{"compound": "B₅C₈₆N₉ glass (at.%, density 3.338 g/cm³)", "method": "ML-r²SCAN+rVV10", "remark": "a learned potential made the glass", "energy of formation ΔEf [eV/atom]": 0.49}
{"compound": "CdAl₂SiN₄", "space_group": "Pmc2₁", "method": "ML-r2SCAN", "high-frequency dielectric constant ε∞ (r2SCAN)": 4.73}
{"compound": "Si₀.₈₉Sr₀.₁₁O₁.₇N₀.₁₃ glass", "method": "ML-HSE06", "remark": "a learned potential made the glass", "predicted electronic band gap taking tail states into account [eV]": 4.90}
{"compound": "Y5Si3", "space_group": "P63/mcm", "system": "(10-12) surface", "method": "ML-r2SCAN", "electron work function [eV]": 3.37}